Surrogate-model predictions

Within ML-estimated HSE06, O occupying one Si site next to the B_C substitutional defect in 4H-SiC is found to have a pair binding energy for a Fermi level at mid-gap of 1.91 eV.
Within ML-estimated HSE06, nitrogen on the tellurium site paired with a fluorine interstitial in zinc-blende ZnTe is found to have a complex binding energy with E_F at the valence band's top of 1.03 eV.
The 1NN complex of one In atom in place of a host Al atom with Sb on the Al sublattice in theta-Al2O3 (space group C2/m) was studied in estimated HSE06, where its binding energy (positive if they attract) (In_Al(0) + Sb_Al(-2) → In_Al–Sb_Al(-2)) equals 0.31 eV.
Within surrogate HSE06, a single N interstitial and Zn at a site normally held by Si side by side in c-Si is found to have a Fermi-level-dependent binding energy at the valence band's top of 1.5 eV.
Boron substituting for carbon next to an extra, interstitial hydrogen atom in cubic diamond (C) was studied in ML-HSE06, where its binding energy associated with B_C(-1) + H_i(+1) → B_C–H_i(0) equals 2.07 eV.
A nearest-neighbor pair of Si in place of one As atom and a Mo_Ga substitution in ZB GaAs was studied in surrogate HSE06, where its binding energy of the pair in charge state 0 equals 0.57 eV.
The nearest-neighbour pair of Zn on the Al sublattice and the F interstitial in zinc-blende AlAs was studied in surrogate HSE06, where its defect-pair binding energy for Zn_Al(-1) + F_i(+1) → Zn_Al–F_i(0) equals 0.5 eV.
The In_Ge-Si_Ge pair in diamond-cubic Ge (space group Fd-3m) was studied in surrogate HSE06, where its energy lowering upon pairing, In_Ge(-1) + Si_Ge(0) → In_Ge–Si_Ge(-1) equals 0 eV.
Within estimated HSE06, the V_Te-Be_i complex in zinc-blende CdTe is found to have a binding energy for all-neutral constituents of 0.98 eV.
Be on the Hf sublattice immediately neighbouring Ba at a site normally held by Hf in monoclinic HfO2 was studied in estimated HSE06, where its neutral complex dissociation energy equals 2.59 eV.
Within ML-predicted HSE06, the first-neighbour pair formed by the F_O substitutional defect and one Sn atom in place of a host Ti atom in anatase TiO2 is found to have a binding energy (attraction positive) for F_O(+1) + Sn_Ti(0) → F_O–Sn_Ti(+1) of -0.03 eV.
Within estimated HSE06, the C_Ge-P_O complex in rutile GeO2 is found to have a fixed-charge binding energy for C_Ge(0) + P_O(0) → C_Ge–P_O(0) of 1.67 eV.
Cd on Zr's site next to a vacancy of Zr in monoclinic ZrO2 was studied in ML-estimated HSE06, where its binding energy for Cd_Zr(-2) + v_Zr(-2) → Cd_Zr–v_Zr(-4) equals -0.08 eV.
The Mg_Al-Mn_Al complex in 2H-AlN was studied in ML-predicted HSE06, where its binding energy (attraction positive) for Mg_Al(-1) + Mn_Al(+1) → Mg_Al–Mn_Al(0) equals 0.68 eV.
P on the Si site beside Ag on the Si site in β-Si3N4 (space group P63/m) was studied in ML-predicted HSE06, where its binding energy in the neutral charge state equals 4.87 eV.
The first-neighbour pair formed by interstitial Fe and the N-on-O substitution in bixbyite In2O3 (space group Ia-3) was studied in surrogate HSE06, where its binding energy with pair and constituents neutral equals 1.44 eV.
Within ML-estimated HSE06, B replacing a Si atom next to In at a Si site in zinc-blende SiGe (an ordered alloy) is found to have a pair binding energy for a Fermi level at the conduction band's bottom of -0.18 eV.
Within estimated HSE06, the nearest-neighbour pair of Al at a site normally held by La and the P_O substitutional defect in hexagonal La2O3 is found to have a stabilization energy of the pair in Al_La(0) + P_O(+5) → Al_La–P_O(+5) of 1.92 eV.
Within ML-predicted HSE06, Ag on Al's site next to interstitial Fe in rhombohedral LaAlO3 (space group R-3c) is found to have a binding energy with the Fermi level at the conduction band's bottom of 0.44 eV.
Al occupying one Cu site with an empty O lattice site as its nearest neighbour in cuprite Cu2O was studied in ML-estimated HSE06, where its binding energy, neutral complex from neutral partners equals -0.02 eV.
Within ML-estimated HSE06, F substituting for Se next to an O atom at an interstitial site in 2H-WSe2 is found to have an energy gain upon F_Se(+1) + O_i(0) → F_Se–O_i(+1) of 0.67 eV.
The Ge_W substitutional defect in the first coordination shell of an interstitial Na atom in 2H-WS2 was studied in ML-HSE06, where its binding energy (positive if they attract) (between neutral defects) equals 1.82 eV.
Within ML-estimated HSE06, the first-neighbour pair formed by Ba at a site normally held by Mo and Cl occupying one S site in bulk 2H-MoS2 is found to have a binding energy for E_F pinned at mid-gap of 1.49 eV.
Within estimated HSE06, Ca on Ga's site next to Ta on Ga's site in zinc-blende GaSb is found to have an energy lowering upon pairing, Ca_Ga(-1) + Ta_Ga(0) → Ca_Ga–Ta_Ga(-1) of 0.02 eV.
Within ML-predicted HSE06, one P atom in place of a host O atom and an interstitial H atom side by side in B1 MgO is found to have a complex binding energy, P_O(-1) + H_i(+1) → P_O–H_i(0) of 2.28 eV.
An extra, interstitial Li atom beside substitutional Ca on the Si sublattice in α-quartz SiO2 was studied in ML-HSE06, where its neutral complex dissociation energy equals 7.06 eV.
Substitutional Hf on the Sn site as a nearest neighbour of one C atom in place of a host O atom in rutile SnO2 was studied in surrogate HSE06, where its binding energy (positive if they attract) (C_O(+2) + Hf_Sn(0) → C_O–Hf_Sn(+2)) equals 0.07 eV.
A complex of Ag at a site normally held by Y and Sr substituting for Y at nearest-neighbour separation in bixbyite Y2O3 was studied in ML-HSE06, where its binding energy (attraction positive) for Ag_Y(+1) + Sr_Y(-1) → Ag_Y–Sr_Y(0) equals 0.83 eV.
Within ML-HSE06, a Re_Ga substitution paired with interstitial O in β-Ga2O3 is found to have a binding energy, neutral complex from neutral partners of 2.15 eV.
Within ML-HSE06, chlorine substituting for sulfur paired with an oxygen atom occupying a sulfur site in zinc-blende ZnS is found to have a fixed-charge binding energy for Cl_S(+1) + O_S(0) → Cl_S–O_S(+1) of 0.15 eV.
Within ML-predicted HSE06, the Cu_i defect and the Sn-on-In substitution on neighbouring sites in zinc-blende InP is found to have an energy lowering upon pairing, Sn_In(+1) + Cu_i(+1) → Sn_In–Cu_i(+2) of -0.32 eV.
Within estimated HSE06, the Cl_P-H_i pair in zinc-blende GaP is found to have a binding energy at E_F = mid-gap of 1.39 eV.